None of the values below was calculated or measured; each is a machine-learned estimate of what the named method would yield. Some random noise has been added.

Next is interstitial H paired with substitutional As on the Zn site in B4 zinc oxide, where ML-predicted HSE06 puts the association energy for neutral defects (> 0 is attractive) at about 2.0 eV.
If ML-predicted r2SCAN is used for the indium (101)/baddeleyite-structured zirconia (001) junction incorporating Cl at a coverage of 1.27 ML (remark: not checked against measurements), the resulting interfacial work of separation (both surfaces relaxed, impurity retained by the one that binds it more strongly) is 0.0 J/m2.
Here the relaxed separation work (lower of the values for leaving the impurity on the film or on the substrate) for aluminum (001) bonded to tantalum disilicide (0001) with 8.1e14 H atoms per square centimetre in between (remark: this method has passed no lab check, and failed one on pairs that react) is given by ML-predicted r2SCAN+rVV10 as 2.0 J/m2.
The binding energy Eb (isolated defects minus complex) for neutral defects obtained with ML-predicted HSE06 for P on O's site next to interstitial Ag in monoclinic HfO2 (P21/c) is 3.71 eV.
For a N-for-Si substitution neighboring a vanadium-for-Ge substitution in zinc-blende Si0.5Ge0.5 (ordered alloy structure), ML-predicted HSE06 gives the pairing energy (neutral pair from neutral constituents, positive if bound) as about 2.4 eV.
With the ML-predicted HSE06 functional, the binding energy (positive if they attract) (between neutral defects) for bismuth at the nitrogen position paired with fluorine at the nitrogen position in gallium nitride (GaN) works out to about 0.69 eV.
ML-predicted HSE06 puts the defect-defect binding energy for one Nb atom in place of a host W atom and the Na_W substitutional defect in adjacent positions in the 1L tungsten diselenide lattice (remark: all defects neutral) at 0.7 eV.
The value we adopt for the ML-predicted r2SCAN+rVV10 relaxed adhesion energy (work per area to split the interface, minimized over which surface keeps the impurity) of the interface between lithium (110) and N-terminated ditantalum nitride (-12-11) containing S at 0.17 monolayer coverage (remark: this method has passed no lab check, and failed one on pairs that react) is 2.13 J/m2.
According to ML-predicted HSE06, the association energy for neutral pair from neutral constituents (isolated defects minus complex) for a complex of platinum at a substitutional site and platinum at a substitutional site in Ge equals 0.4 eV.
Next is the nickel monoaluminide (110)-on-niobium nitride (001) interface carrying 5.2e14 H atoms per square centimetre (remark: not checked against measurements), where ML-predicted r2SCAN puts the work of adhesion (energy per area to part the interface into relaxed surfaces, leaving the impurity where the energy is lower) at 0.6 J/m2.
